# Approximate values from a learned model for possibly hypothetical materials (not calculations)

We ran ML-r2SCAN on monoclinic Ag1 Br8 Zn2 [No. 12] (at T = 300 K) and found that its lattice thermal conductivity at a grain size of 100 nm is 0.48 W/mK.
When monoclinic Hf2 Ni1 O5 [No. 7] (at T = 300 K) is calculated with ML-r²SCAN+U, the lattice thermal conductivity at a grain size of 100 nm is 3.80 W/mK.
We ran ML-r²SCAN+rVV10 on monoclinic Si1 Te2 [No. 14] (at T = 300 K) and found that its lattice thermal conductivity at a grain size of 100 nm is 1.01 W/mK.
When trigonal Bi2 Ca3 [No. 164] (at T = 300 K) is calculated with ML-r²SCAN+rVV10, the lattice thermal conductivity at a grain size of 100 nm is 1.14 W/mK.
We ran ML-r²SCAN+U on orthorhombic Co2 Li3 O6 Sb1 [No. 51] (at T = 300 K) and found that its lattice thermal conductivity at a grain size of 100 nm is 3.77 W/mK.
We ran ML-r2SCAN on trigonal O9 Sn2 Sr3 Ti1 [No. 164] (at T = 300 K) and found that its lattice thermal conductivity at a grain size of 100 nm is 3.58 W/mK.
When tetragonal Gd1 O8 V2 Y1 [No. 119] (at T = 300 K) is calculated with ML-r2SCAN, the lattice thermal conductivity at a grain size of 100 nm is 4.4 W/mK.
When monoclinic Al1 Cl3 Cr1 I1 Te1 [No. 12] (at T = 300 K) is calculated with ML-r²SCAN+rVV10, the lattice thermal conductivity at a grain size of 100 nm is 1.75 W/mK.
We ran ML-r²SCAN+rVV10 on orthorhombic Ag1 Bi1 Se2 [No. 62] (at T = 300 K) and found that its lattice thermal conductivity at a grain size of 100 nm is 0.48 W/mK.
We ran ML-r2SCAN on GdY3Te6 [P21/m] (at 300 K) and found that its lattice thermal conductivity at a grain size of 100 nm is 1.24 W/mK.
We ran ML-r2SCAN on trigonal Ba3 O9 Pb1 Sn2 [No. 164] (at T = 300 K) and found that its lattice thermal conductivity at a grain size of 100 nm is 3.16 W/mK.
When monoclinic Er3 S6 Sc1 [No. 11] (at T = 300 K) is calculated with ML-r2SCAN, the lattice thermal conductivity at a grain size of 100 nm is 2.07 W/mK.
When monoclinic Ba3 Ge1 S5 [No. 9] (at T = 300 K) is calculated with ML-r²SCAN+rVV10, the lattice thermal conductivity at a grain size of 100 nm is 0.58 W/mK.
We ran ML-r2SCAN on triclinic Bi4 O11 Ru2 [No. 2] (at T = 300 K) and found that its lattice thermal conductivity at a grain size of 100 nm is 1.51 W/mK.
When monoclinic Ca2 O6 Os1 Sc1 [No. 14] (at T = 300 K) is calculated with ML-r2SCAN, the lattice thermal conductivity at a grain size of 100 nm is 4.6 W/mK.
We ran ML-r2SCAN on monoclinic Al1 N8 Sc6 Sm1 [No. 15] (at T = 300 K) and found that its lattice thermal conductivity at a grain size of 100 nm is 4.4 W/mK.